Formula	Space group	System	Method	Remark	Result
LaB₆ (111)/LiO (112̄0)	-	-	ML-r2SCAN+rVV10 with HSE06 band edges	this method failed a lab check	barrier height ΦBn 1.38 eV
orthorhombic ScP₂H₃O₈	Aea2	-	ML-r2SCAN+rVV10	-	estimated E_gap 5.44 eV
KNbO₃/PbZrO₃ interface (substrate: PbSnO₃(001))	-	-	an ML model of a dielectric-dependent hybrid+SOC	this method failed a lab check	VBO (KNbO₃ − PbZrO₃) -0.58 eV
CuAl on InAlAs2(001)	-	-	ML-r2SCAN with HSE06 band edges	this method failed a lab check	barrier height ΦBn 0.49 eV
triclinic Ba₂MnGe₂Pb₂O₁₀	P1̄	Baᵢ diffusion, ion charge: 2, path: the easiest	ML-r2SCAN+U on a learned potential's paths	-	migration energy ΔEm 0.68 eV
monoclinic zirconium germanide Zr₆Ge₅	C2/m	neutral vacancy on the Ge sublattice (V_Ge), Ge-rich limit	ML-r2SCAN	-	defect formation enthalpy ΔHf 2.89 eV
monoclinic silver cadmium gallium selenide AgCdGaSe₃	Pm	-	ML-r2SCAN+rVV10	-	valence-band hole effective mass 0.62 m0
glassy Sn₄Te₈₇S₉	-	-	ML-r2SCAN+rVV10	a learned potential made the glass	mass per unit volume 5.59 g cm⁻³
glassy Ge₁₁S₃₂Se₅₇	-	-	ML-r2SCAN with HSE06's shift	a learned potential made the glass; this method failed a lab check	estimated Tauc-plot optical bandgap 1.84 eV
Sc6InGa2	Immm	-	ML-r2SCAN	-	estimated E_gap 0.00 eV
monoclinic copper nickel fluoride CuNiF₄	Pc	-	ML-HSE06	-	high-frequency dielectric constant 2.50
ML MoS₂ contacted by Cu (111)	-	-	ML-r2SCAN+rVV10 with HSE06 band edges	this method failed a lab check	barrier height ΦBn 0.50 eV